compound; method; remark; work of separation [J/m²]
trigonal TiS2(0001) deposited on tetragonal TeO2(100); ML-r2SCAN+rVV10; this method failed a lab check; 0.21
Im-3m Na(100) on Pm-3n Cr3Si(111); ML-r2SCAN+rVV10; this method failed a lab check; 1.44
P4/mmm FePd(001) on Fddd TiSi2(001); ML-r2SCAN+rVV10; this method failed a lab check; 4.30
Fm-3m Au(110) on P6222 CrSi2(10-10); ML-r2SCAN+rVV10; this method failed a lab check; 3.00
Pm-3m Pd3Sn(110) on P-6m2 WC(10-10), fit 2; ML-r2SCAN+rVV10; this method failed a lab check; 3.55
antifluorite K2S(110) deposited on rhombohedral Bi2Se3(0001); ML-r2SCAN+rVV10; this method failed a lab check; 0.33
Pca21 CoAsS(010) on Pm-3m PbTiO3(100); ML-r2SCAN+rVV10; this method failed a lab check; 0.69
hexagonal LiPd(10-10) deposited on cubic Si(111), lattice match 2; ML-r2SCAN+rVV10; this method failed a lab check; 3.27